Estimated by a model fitted to DFT

At the ML-predicted r2SCAN level, Cr interstitial with charge 0 in ZrO2 (monoclinic) shows an energy barrier for diffusion (excluding formation) of 2.39 eV.
At the surrogate r2SCAN level, W migration by the vacancy mechanism in SiC in P63mc (4H, on Si's site, paired with a vacancy of Si, charge -1) shows a kinetic barrier to long-range diffusion of 3.87 eV.
At the estimated HSE06 level, substitutional As on the Hf site next to Ta on the Hf sublattice in polar orthorhombic HfO2 (remark: shallow levels aren't counted) shows a (-6/-8) level measured from the valence band maximum of 5.84 eV.
According to ML-predicted HSE06, Nb on Mo's site next to Y on Mo's site in 2H-MoS2 in P63/mmc has a binding energy evaluated at mid-gap of -0.55 eV.
At the ML-HSE06 level, Fe on La's site next to Sc on La's site in rhombohedral perovskite LaAlO3 (remark: shallow levels aren't counted) shows a (-2/-3) level measured from the valence band maximum of 5.22 eV.
According to ML-estimated HSE06, Sr occupying one Hf site paired with the Zr monovacancy at nearest-neighbour distance in HfZrO4 in Pc (an ordered alloy) has a binding energy of the pair in charge state -2 of 1.24 eV.
According to ML-HSE06, Hf on Al's site next to Sr on Al's site in wurtzite AlN has a stabilization energy of the pair in Hf_Al(0) + Sr_Al(-1) → Hf_Al–Sr_Al(-1) of 0.26 eV.
At the estimated HSE06 level, a complex of Sc at a Ga site and a Li interstitial in zinc-blende GaAs shows a binding energy at E_F = the conduction band's bottom of 0.07 eV.
According to ML-estimated HSE06, Be on interstitial sites in charge state 0 in MgO (rock-salt) has a long-range migration barrier of 1.78 eV.
According to estimated HSE06, a nearest-neighbor pair of a tungsten atom occupying an aluminum site and tin in place of one aluminum atom in θ-Al2O3 has a Fermi-level-dependent binding energy at the conduction band's bottom of 0.1 eV.
According to estimated r2SCAN, Co_i in charge state +1 in ZnTe (zinc-blende) has a migration barrier of 0.5 eV.
According to ML-HSE06, a complex of Mn substituting for Ga and S replacing a N atom in wurtzite GaN in P63mc has a binding energy for all-neutral constituents of 2.45 eV.
At the ML-estimated HSE06 level, Zr interstitial in charge state +2 in CaF2 in Fm-3m (fluorite-type) shows a rate-limiting migration barrier of 2.34 eV.
According to surrogate HSE06, the first-neighbour pair formed by one H atom in an interstitial position and a single Ni interstitial in diamond cubic Si has a binding energy (positive if they attract) (H_i(+1) + Ni_i(0) → H_i–Ni_i(+1)) of 0.26 eV.
At the ML-predicted HSE06 level, P on the O sublattice in the first coordination shell of one Na atom in an interstitial position in anatase TiO2 (remark: shallow levels aren't counted) shows a +8/+6 charge-state transition energy above the VBM of 1.67 eV.
According to estimated HSE06, Sn on the Ga sublattice and Mo occupying one Ga site on neighbouring sites in monoclinic Ga2O3 has a binding energy (positive if they attract) (between neutral defects) of -0.03 eV.